Compound	Space group	Method	Remark	Result
Sc$_{3}$AuC	Pm$\bar{3}$m, #221	ML-DFT-r2SCAN	-	predicted bandgap 0.00 eV
Si (110)/CoZn$_{13}$ interface, with interfacial S	-	ML-r2SCAN with HSE06 band edges	this method failed a lab check	Schottky barrier height for electrons 0.44 eV